{"compound": "NaTaO₃–LaScO₃ heterointerface (substrate: BaTiO₃(001))", "method": "an ML model of a dielectric-dependent hybrid + spin-orbit coupling", "remark": "this method failed a lab check", "valence-band edge of NaTaO₃ above that of LaScO₃ [eV]": -0.1}
{"compound": "Na₀.₅Ag₀.₅NbO₃–KNb₀.₅Sb₀.₅O₃ heterointerface (substrate: SrTiO₃(001))", "method": "an ML model of a dielectric-dependent hybrid + spin-orbit coupling", "remark": "this method failed a lab check", "valence-band edge of Na₀.₅Ag₀.₅NbO₃ above that of KNb₀.₅Sb₀.₅O₃ [eV]": 1.2}
{"compound": "BaTiO₃–BaZrO₃ heterointerface (substrate: K₀.₅Ag₀.₅Ta₀.₅Nb₀.₅O₃(001))", "method": "an ML model of a dielectric-dependent hybrid + spin-orbit coupling", "remark": "this method failed a lab check", "valence-band edge of BaTiO₃ above that of BaZrO₃ [eV]": 0.7}
{"compound": "CaHf0.25Ti0.75O3/BaTiO3 on SrTiO3(001)", "method": "an ML model of a dielectric-dependent hybrid + spin-orbit coupling", "remark": "this method failed a lab check", "valence-band edge of CaHf₀.₂₅Ti₀.₇₅O₃ above that of BaTiO₃ [eV]": -0.5}
{"compound": "LaGaO₃–LaAl₀.₇₅Y₀.₂₅O₃ heterointerface (substrate: LaAl₀.₇₅Y₀.₂₅O₃(001))", "method": "an ML model of a dielectric-dependent hybrid + spin-orbit coupling", "remark": "this method failed a lab check", "valence-band edge of LaGaO₃ above that of LaAl₀.₇₅Y₀.₂₅O₃ [eV]": -0.1}
{"compound": "β-AlIn₀.₂₅Ga₀.₇₅O₃–β-(Al₀.₇₅Ga₀.₂₅)₂O₃ heterointerface (substrate: β-Al₀.₇₅Ga₁.₂₅O₃(2̄01))", "method": "an ML model of a dielectric-dependent hybrid + spin-orbit coupling", "remark": "this method failed a lab check", "valence-band edge of β-AlIn₀.₂₅Ga₀.₇₅O₃ above that of β-Al₁.₅Ga₀.₅O₃ [eV]": 0.4}
{"compound": "PbHfO₃–KTa₀.₅Nb₀.₅O₃ heterointerface (substrate: YLuO₃(001))", "method": "an ML model of a dielectric-dependent hybrid + spin-orbit coupling", "remark": "this method failed a lab check", "valence-band edge of PbHfO₃ above that of KTa₀.₅Nb₀.₅O₃ [eV]": 0.7}
{"compound": "SrHf₀.₅Sn₀.₅O₃–La₀.₅Bi₀.₅In₀.₅Y₀.₅O₃ heterointerface (substrate: BaSnO₃(001))", "method": "an ML model of a dielectric-dependent hybrid + spin-orbit coupling", "remark": "this method failed a lab check", "valence-band edge of SrHf₀.₅Sn₀.₅O₃ above that of La₀.₅Bi₀.₅In₀.₅Y₀.₅O₃ [eV]": -1.3}
{"compound": "SrTiO₃–BiAl₀.₂₅Sc₀.₇₅O₃ heterointerface (substrate: BaHf₀.₇₅Ti₀.₂₅O₃(001))", "method": "an ML model of a dielectric-dependent hybrid + spin-orbit coupling", "remark": "this method failed a lab check", "valence-band edge of SrTiO₃ above that of BiAl₀.₂₅Sc₀.₇₅O₃ [eV]": -0.3}
{"compound": "BaHf0.5Ge0.5O3/BiAl0.75Sc0.25O3 on BiAl0.75Sc0.25O3(001)", "method": "an ML model of a dielectric-dependent hybrid + spin-orbit coupling", "remark": "this method failed a lab check", "valence-band edge of BaHf₀.₅Ge₀.₅O₃ above that of BiAl₀.₇₅Sc₀.₂₅O₃ [eV]": -1.3}
{"compound": "Ba₀.₅Pb₀.₅TiO₃–KTaO₃ heterointerface (substrate: KNbO₃(001))", "method": "an ML model of a dielectric-dependent hybrid + spin-orbit coupling", "remark": "this method failed a lab check", "valence-band edge of Ba₀.₅Pb₀.₅TiO₃ above that of KTaO₃ [eV]": 0.9}
{"compound": "β-Al₀.₅In₀.₂₅Ga₁.₂₅O₃–β-(Al₀.₆₂₅Ga₀.₃₇₅)₂O₃ heterointerface (substrate: β-AlIn₀.₂₅Ga₀.₇₅O₃(2̄01))", "method": "an ML model of a dielectric-dependent hybrid + spin-orbit coupling", "remark": "this method failed a lab check", "valence-band edge of β-Al₀.₅In₀.₂₅Ga₁.₂₅O₃ above that of β-Al₁.₂₅Ga₀.₇₅O₃ [eV]": 0.5}
{"compound": "β-Al₀.₂₅In₀.₂₅Ga₁.₅O₃–β-AlIn₀.₂₅Ga₀.₇₅O₃ heterointerface (substrate: β-Al₀.₂₅Ga₁.₇₅O₃(010))", "method": "an ML model of a dielectric-dependent hybrid + spin-orbit coupling", "remark": "this method failed a lab check", "valence-band edge of β-Al₀.₂₅In₀.₂₅Ga₁.₅O₃ above that of β-AlIn₀.₂₅Ga₀.₇₅O₃ [eV]": 0.1}
{"compound": "β-(Al₀.₃₇₅Ga₀.₆₂₅)₂O₃–β-Al₁.₅In₀.₂₅Ga₀.₂₅O₃ heterointerface (substrate: β-Al₀.₂₅In₀.₂₅Ga₁.₅O₃(2̄01))", "method": "an ML model of a dielectric-dependent hybrid + spin-orbit coupling", "remark": "this method failed a lab check", "valence-band edge of β-Al₀.₇₅Ga₁.₂₅O₃ above that of β-Al₁.₅In₀.₂₅Ga₀.₂₅O₃ [eV]": 0.1}
{"compound": "Ba₀.₅Pb₀.₅Sn₀.₅Ti₀.₅O₃–YScO₃ heterointerface (substrate: SrHf₀.₂₅Ti₀.₇₅O₃(001))", "method": "an ML model of a dielectric-dependent hybrid + spin-orbit coupling", "remark": "this method failed a lab check", "valence-band edge of Ba₀.₅Pb₀.₅Sn₀.₅Ti₀.₅O₃ above that of YScO₃ [eV]": 0.4}
{"compound": "Ba0.5Ca0.5TiO3/Ba0.5Pb0.5TiO3 on SrTiO3(001)", "method": "an ML model of a dielectric-dependent hybrid + spin-orbit coupling", "remark": "this method failed a lab check", "valence-band edge of Ba₀.₅Ca₀.₅TiO₃ above that of Ba₀.₅Pb₀.₅TiO₃ [eV]": -0.9}
{"compound": "PbHfO3/KNbO3 on Ba0.5Pb0.5TiO3(001)", "method": "an ML model of a dielectric-dependent hybrid + spin-orbit coupling", "remark": "this method failed a lab check", "valence-band edge of PbHfO₃ above that of KNbO₃ [eV]": 0.8}
{"compound": "PbTiO₃–Y₀.₅Bi₀.₅ScO₃ heterointerface (substrate: Ba₀.₅Pb₀.₅TiO₃(001))", "method": "an ML model of a dielectric-dependent hybrid + spin-orbit coupling", "remark": "this method failed a lab check", "valence-band edge of PbTiO₃ above that of Y₀.₅Bi₀.₅ScO₃ [eV]": 0.1}
{"compound": "SrZrO₃–K₀.₅Ag₀.₅NbO₃ heterointerface (substrate: KTaO₃(001))", "method": "an ML model of a dielectric-dependent hybrid + spin-orbit coupling", "remark": "this method failed a lab check", "valence-band edge of SrZrO₃ above that of K₀.₅Ag₀.₅NbO₃ [eV]": -0.8}
{"compound": "BaTiO3/Sr0.5Pb0.5TiO3 on BaTiO3(001)", "method": "an ML model of a dielectric-dependent hybrid + spin-orbit coupling", "remark": "this method failed a lab check", "valence-band edge of BaTiO₃ above that of Sr₀.₅Pb₀.₅TiO₃ [eV]": -0.7}
{"compound": "β-Ga₂O₃–β-(Al₀.₁₂₅Ga₀.₈₇₅)₂O₃ heterointerface (substrate: β-Al₀.₂₅In₀.₂₅Ga₁.₅O₃(2̄01))", "method": "an ML model of a dielectric-dependent hybrid + spin-orbit coupling", "remark": "this method failed a lab check", "valence-band edge of β-Ga₂O₃ above that of β-Al₀.₂₅Ga₁.₇₅O₃ [eV]": 0.0}
{"compound": "Sr₀.₅Pb₀.₅TiO₃–K₀.₅Na₀.₅Ta₀.₅Nb₀.₅O₃ heterointerface (substrate: K₀.₅Ag₀.₅NbO₃(001))", "method": "an ML model of a dielectric-dependent hybrid + spin-orbit coupling", "remark": "this method failed a lab check", "valence-band edge of Sr₀.₅Pb₀.₅TiO₃ above that of K₀.₅Na₀.₅Ta₀.₅Nb₀.₅O₃ [eV]": 1.0}
{"compound": "SrSn₀.₂₅Ti₀.₇₅O₃–LaScO₃ heterointerface (substrate: LaScO₃(001))", "method": "an ML model of a dielectric-dependent hybrid + spin-orbit coupling", "remark": "this method failed a lab check", "valence-band edge of SrSn₀.₂₅Ti₀.₇₅O₃ above that of LaScO₃ [eV]": 0.2}
{"compound": "LaIn0.75Sc0.25O3/LaAlO3 on AgNbO3(001)", "method": "an ML model of a dielectric-dependent hybrid + spin-orbit coupling", "remark": "this method failed a lab check", "valence-band edge of LaIn₀.₇₅Sc₀.₂₅O₃ above that of LaAlO₃ [eV]": 0.1}